Estimates for ideal, clean interfaces

SrPd₂(111) [Fd3̄m]/Al(100) [Fm3̄m]; ML-estimated r²SCAN+rVV10; ideal work of separation 2.3 J/m2
Ba₂OTe(001) [P4/nmm]/Si₂CN₄(100) [Aea2]; ML-estimated r²SCAN+rVV10; ideal work of separation 0.6 J/m2
W(111) [Im3̄m]/TlInS₂(101̄2) [P6₃/mmc]; ML-estimated r²SCAN+rVV10 (remark: this method failed a lab check: work of separation); ideal work of separation 2.4 J/m2
Hf(0001) on top of YB-ended aluminium diboride-type YB₂(112̄1); ML-estimated r²SCAN+rVV10 (remark: this method has passed no lab check, and failed one on pairs that react); ideal work of separation 3.7 J/m2
LiC(101) [Immm]/NaLuS₂(101̄4) [R3̄m]; ML-estimated r²SCAN+rVV10; ideal work of separation 0.7 J/m2
ZrAl₃(001) [I4/mmm]/Be(0001) [P6₃/mmc]; ML-estimated r²SCAN+rVV10; ideal work of separation 2.6 J/m2
Pm-3m ZrRh3(111) on P6/mmm SrPd5(0001); ML-estimated r²SCAN+rVV10; ideal work of separation 4.1 J/m2
Fm-3m Co2MnGa(110) on P-3m1 Co2AlSi2(11-20); ML-estimated r²SCAN+rVV10; ideal work of separation 3.9 J/m2